Surrogate-model predictions

## zinc blende AlAs, Ta substituting for Al complexed with P substituting for As (Ta_Al–P_As)
ML-estimated HSE06 results
binding energy (positive if they attract) (P_As(0) + Ta_Al(0) → P_As–Ta_Al(0)): 0.26 eV

## zinc blende GaP, interstitial Cr atom complexed with a missing P atom (Crᵢ–v_P)
ML-predicted HSE06 results
binding energy (positive if they attract) (Fermi level at mid-gap): 1.93 eV

## diamond cubic Si (Fd-3m), Ag on Si's site next to interstitial Fe
estimated HSE06 results
binding energy (positive if they attract) (between neutral defects): 1.07 eV

## rutile TiO₂, Nb substituting for Ti complexed with Ba substituting for Ti (Nb_Ti–Ba_Ti)
ML-estimated HSE06 results
binding energy (positive if they attract) (Ba_Ti(0) + Nb_Ti(+1) → Ba_Ti–Nb_Ti(+1)): 0.09 eV

## 4H-SiC, S substituting for Si complexed with P substituting for C (S_Si–P_C)
estimated HSE06 results
binding energy (positive if they attract) (P_C(+1) + S_Si(0) → P_C–S_Si(+1)): 1.03 eV

## monoclinic ZrO2 (P21/c), Te on O's site next to W on Zr's site
ML-estimated HSE06 results
binding energy (positive if they attract) (Te_O(0) + W_Zr(+1) → Te_O–W_Zr(+1)): 0.67 eV

## wurtzite AlN, Zn substituting for Al complexed with C substituting for N (Zn_Al–C_N)
estimated HSE06 results
binding energy (positive if they attract) (C_N(+4) + Zn_Al(0) → C_N–Zn_Al(+4)): 3.58 eV

## baddeleyite-type HfO₂, interstitial Fe atom complexed with a missing O atom (Feᵢ–v_O)
surrogate HSE06 results
binding energy (positive if they attract) (between neutral defects): 1 eV

## zinc blende InP, interstitial C atom complexed with S substituting for P (Cᵢ–S_P)
ML-predicted HSE06 results
binding energy (positive if they attract) (S_P(+1) + C_i(-1) + e⁻ → S_P–C_i(-1)): 0.73 eV

## 2H-MoS2 (P63/mmc), Cl on S's site next to Y on Mo's site
estimated HSE06 results
binding energy (positive if they attract) (Cl_S(+1) + Y_Mo(-1) → Cl_S–Y_Mo(0)): 1.01 eV

## beta-Ga₂O₃, Sc substituting for Ga complexed with B substituting for Ga (Sc_Ga–B_Ga)
ML-estimated HSE06 results
binding energy (positive if they attract) (Fermi level at the host's own trapped hole's level): 0.25 eV

## periclase (MgO), P substituting for O complexed with Lu substituting for Mg (P_O–Lu_Mg)
surrogate HSE06 results
binding energy (positive if they attract) (Lu_Mg(+1) + P_O(0) → Lu_Mg–P_O(+1)): 0.15 eV

## B4 ZnO, interstitial vanadium atom complexed with Fe substituting for Zn
ML-predicted HSE06 results
binding energy (positive if they attract) (Fe_Zn(0) + vanadium_i(+2) → Fe_Zn–vanadium_i(+2)): 0.4 eV

## 2H-WSe₂, interstitial H atom complexed with Ti substituting for W (Hᵢ–Ti_W)
surrogate HSE06 results
binding energy (positive if they attract) (Ti_W(-1) + H_i(+1) → Ti_W–H_i(0)): 0.65 eV

## alpha-Al₂O₃ (R3̄c), Zn substituting for Al complexed with Ag substituting for Al (Zn_Al–Ag_Al)
ML-estimated HSE06 results
binding energy (positive if they attract) (Fermi level at the valence band's top): -0.17 eV

## α-quartz SiO₂ (P3₂21), interstitial Cu atom complexed with Zn substituting for Si (Cuᵢ–Zn_Si)
ML-predicted HSE06 results
binding energy (positive if they attract) (Zn_Si(-1) + Cu_i(+1) → Zn_Si–Cu_i(0)): 2.71 eV